Machine-learning estimates, not calculations

A boron–gallium defect pair (B(Be)–Ga(Be)) in wurtzite BeO was studied in ML-predicted hybrid DFT (HSE06) (remark: shallow levels aren't counted), where its transition level (2+/0) above E_v equals 6.2 eV.